Calculated results with some random noise added

hexagonal La₂O₃ in P3̄m1, #164, Sr_La-Vac_La / approximate HSE06 (remark: Sr_La–v_La(+1) can rearrange into a lower defect; the host may rearrange around Sr_La–v_La(+1); a lower state of Sr_La–v_La(+1) may be missing; the host may rearrange around Sr_La(+1); the host may rearrange around v_La(0)) / pairing energy (energy released on pairing) for (Sr_La–Vac_La)⁺ formed from Sr_La⁺ + Vac_La⁰ 1.79 eV
HfZrO₄ in Pc, #7, Ga_Hf-Mg_Hf, ordered alloy / approximate HSE06 (remark: the host may rearrange around Ga_Hf–Mg_Hf(+1); the host may rearrange around Mg_Hf(+1); a lower state of Mg_Hf(+1) may be missing) / pairing energy (energy released on pairing) for (Ga_Hf–Mg_Hf)⁺ formed from Ga_Hf⁰ + Mg_Hf⁺ 0.8 eV
alpha-Al₂O₃ in R3̄c, #167, C_Al-La_Al / approximate HSE06 / charge-state transition level (2+/+) under the CBM 7.16 eV
ZrSiO4 in I41/amd, Ga migration by the interstitial mechanism, zircon-type, charge +1 / approximate HSE06 / migration energy along [0 0 1] 0.06 eV
h-BN in P63/mmc, Mg on B's site next to Mg on B's site / approximate HSE06 (remark: Mg_B–Mg_B can rearrange into a lower defect) / pairing energy (energy released on pairing) for neutral pair from neutral constituents 3.06 eV
wurtzite GaN, Cd_Ga-In_Ga / approximate HSE06 / charge-state transition level (+/0) referenced to the VBM -0.06 eV
diamond cubic Si in Fd-3m, C on Si's site next to interstitial Cu / approximate HSE06 / pairing energy (energy released on pairing) for (C_Si–Cuᵢ)⁺ formed from C_Si⁰ + Cuᵢ⁺ -0.23 eV
HfSiO4 in I41/amd, interstitial H next to interstitial H / approximate HSE06 / pairing energy (energy released on pairing) for (Hᵢ–Hᵢ)²⁺ formed from Hᵢ⁺ + Hᵢ⁺ 0.06 eV
o-HfO₂ in Pca2₁, #29, Y_Hf-Vac_O / approximate HSE06 / charge-state transition level (-/3-) referenced to the VBM 6.06 eV
zinc blende GaAs in F4̄3m, #216, In_Ga-Te_As / approximate HSE06 / pairing energy (energy released on pairing) for (In_Ga–Te_As)⁺ formed from In_Ga⁰ + Te_As⁺ -0.05 eV
diamond-cubic Ge in Fd3̄m, #227, S_Ge-Sn_Ge / approximate HSE06 / pairing energy (energy released on pairing) for (S_Ge–Sn_Ge)⁺ formed from S_Ge⁺ + Sn_Ge⁰ 0.51 eV
bcc Mo, diffusion of interstitial F / approximate r2SCAN / 3D migration barrier 0.07 eV
GeO2 in P42/mnm, K migration by the interstitial mechanism, rutile, charge +1 / approximate HSE06 / migration energy along [0 0 1] 0.44 eV
4H-SiC, Mg_Si-Fᵢ / approximate HSE06 / pairing energy (energy released on pairing) for (Mg_Si–Fᵢ)³⁻ formed from Mg_Si²⁻ + Fᵢ⁻ -0.76 eV
zinc blende SiGe, Vac_Si-Hᵢ, ordered alloy / approximate HSE06 / charge-state transition level (2-/3-) referenced to the VBM 0.78 eV
rock salt MgO, diffusion of interstitial Be, doubly positive / approximate HSE06 / 3D migration barrier 2.58 eV
wurtzite AlN in P63mc, B on Al's site next to S on N's site / approximate HSE06 / pairing energy (energy released on pairing) for neutral pair from neutral constituents 1.46 eV
β-Si₃N₄, vacancy-mediated P diffusion on the N sublattice, singly positive / approximate r2SCAN (remark: At the highest saddle the closed shell isn't the lowest electronic state) / migration energy along [0 0 1] 4.4 eV
wurtzite BeO in P6₃mc, #186, F_O-Li_Be / approximate HSE06 / charge-state transition level (0/2-) referenced to the VBM 8.75 eV
monoclinic ZrO₂ in P2₁/c, #14, In_Zr / approximate HSE06 / charge-state transition level (0/-) referenced to the VBM 0.25 eV
rutile SnO₂, Nb_Sn-Vac_O / approximate HSE06 / pairing energy (energy released on pairing) for neutral pair from neutral constituents -0.15 eV
bixbyite In2O3 in Ia-3, Si on In's site next to a vacancy of In / approximate HSE06 (remark: the host may rearrange around Si_In–v_In(+1)) / pairing energy (energy released on pairing) for (Si_In–Vac_In)⁺ formed from Si_In⁺ + Vac_In⁰ 1.31 eV
alpha-quartz SiO₂ in P3₂21, #154, F_O-N_O / approximate HSE06 (remark: F_O–N_O(0) has rearranged away from the named sites) / pairing energy (energy released on pairing) for (F_O–N_O)⁰ formed from F_O⁺ + N_O⁻ 3.51 eV
sphalerite-type CdTe, Cl_Te-Hᵢ / approximate HSE06 / pairing energy (energy released on pairing) for (Cl_Te–Hᵢ)²⁺ formed from Cl_Te⁺ + Hᵢ⁺ -0.11 eV
cubic Sc₂O₃ in Ia3̄, #206, Mg_Sc-Vac_O / approximate HSE06 / charge-state transition level (+/0) referenced to the VBM 4.14 eV
zinc blende BAs, diffusion of interstitial Cr, net charge 0 / approximate r2SCAN (remark: At the highest saddle the closed shell isn't the lowest electronic state; If the spin changes on the way, to 4 unpaired electrons, the barrier in r2SCAN could be as low as 1.86 eV; If the spin changes on the way, to 4 unpaired electrons, the barrier in HSE06 could be as low as 1.51 eV; If the spin changes on the way, to 2 unpaired electrons, the barrier in r2SCAN in the smaller cell could be as low as 2.58 eV) / 3D migration barrier 3.76 eV
zinc blende GaP, Mg_Ga-Zn_Ga / approximate HSE06 / charge-state transition level (-/2-) under the CBM 1.59 eV
β-Ga₂O₃ in C2/m, #12, Li_Ga-Si_Ga / approximate HSE06 / charge-state transition level (0/-) referenced to the VBM 1.35 eV
bulk 2H-MoS₂, diffusion of interstitial Ta, net charge 0, unpaired electrons: 5 / approximate r2SCAN (remark: In r2SCAN a form with the displaced host atom further from the guest, or the host further rearranged, lies up to 0.6 eV below the lowest compact form; If the spin changes on the way, to 1 unpaired electrons, the barrier in r2SCAN could be as low as 1.76 eV; If the spin changes on the way, to 3 unpaired electrons, the barrier in r2SCAN could be as low as 1.78 eV) / migration energy barrier E_m parallel to the (0 0 1) plane 2.39 eV
zinc blende InP, diffusion of interstitial Na, singly positive / approximate r2SCAN / 3D migration barrier 0.83 eV
garnet Y₃Al₅O₁₂, diffusion of interstitial Cl, singly negative / approximate r2SCAN (remark: In r2SCAN a form with the displaced host atom further from the guest, or the host further rearranged, lies up to 0.7 eV below the lowest compact form) / migration energy along [1 1̄ 1] 0.64 eV
rhombohedral perovskite LaAlO₃, F_O-Si_Al / approximate HSE06 (remark: at or just beyond a band edge in HSE06) / charge-state transition level (2+/0) referenced to the VBM 5.38 eV